ML estimates (not calculations)

With ML-r²SCAN+rVV10 with HSE06 band edges, we obtain for the orthorhombic Ba₂ZnAs₂(010)/orthorhombic Zn₂SnO₄(100) [spinel (110)] heterojunction a hole barrier from Ba₂ZnAs₂ into Zn₂SnO₄ of 2.58 eV.